Estimates for ideal, clean interfaces

TaN (10-10) (P-6m2) covered by Al (111) (Fm-3m) by ML-predicted r2SCAN+rVV10 → work of separation (WoS) 1.87 J/m^2
AlAs (110) (F-43m) covered by FePt (001) (P4/mmm) by ML-predicted r2SCAN+rVV10 (remark: this method failed a lab check: work of separation) → work of separation (WoS) 2.83 J/m^2
WSi2 (001)–Cu3Au (111) interface by ML-predicted r2SCAN+rVV10 (remark: this method has passed no lab check, and failed one on pairs that react) → interfacial cleavage energy 3.04 J/m^2
GaGeTe (0001) (R-3m) covered by SnO2 (100) (P42/mnm) by ML-predicted r2SCAN+rVV10 → work of separation (WoS) 0.31 J/m^2
K2Se (110) (Fm-3m) covered by MnIr (101) (P4/mmm) by ML-predicted r2SCAN+rVV10 (remark: this method failed a lab check: work of separation) → work of separation (WoS) 1.02 J/m^2
AuSn4 (010) (Ccce) covered by Pd3B (110) (Pnma) by ML-predicted r2SCAN+rVV10 → work of separation (WoS) 2.11 J/m^2
ZnF2 (100) (P42/mnm) covered by TlI (010) (Cmcm) by ML-predicted r2SCAN+rVV10 → work of separation (WoS) 0.31 J/m^2
Zn (0001) (P63/mmc) covered by TiSe (10-10) (P63/mmc) by ML-predicted r2SCAN+rVV10 → work of separation (WoS) 0.66 J/m^2
InAs (110) (F-43m) covered by YZn (110) (Pm-3m) by ML-predicted r2SCAN+rVV10 (remark: this method failed a lab check: work of separation) → work of separation (WoS) 1.88 J/m^2
I41/amd WB(112) on Pm-3m Na3OCl(100) by ML-predicted r2SCAN+rVV10 (remark: this method failed a lab check: work of separation) → work of separation (WoS) 2.02 J/m^2
TaP (001) (I41md) covered by Lu (10-11) (P63/mmc) by ML-predicted r2SCAN+rVV10 → work of separation (WoS) 4.48 J/m^2
Na (100) (Im-3m) covered by CaTi2O4 (001) (Cmcm) by ML-predicted r2SCAN+rVV10 → work of separation (WoS) 0.58 J/m^2
ThRh3 (110) (Pm-3m) covered by Ag (111) (Fm-3m) by ML-predicted r2SCAN+rVV10 → work of separation (WoS) 2.71 J/m^2
C2/m Sr2Ru3O10(100) on P42/nmc ZrO2(101) by ML-predicted r2SCAN+rVV10 (remark: this method failed a lab check: work of separation) → work of separation (WoS) 0.7 J/m^2
CaZn2As2 (10-11) (P-3m1) covered by BiVO4 (110) (C2/c) by ML-predicted r2SCAN+rVV10 → work of separation (WoS) 0.71 J/m^2
LaH2 (110) (Fm-3m) covered by Co2FeAl (110) (Fm-3m) by ML-predicted r2SCAN+rVV10 → work of separation (WoS) 2.08 J/m^2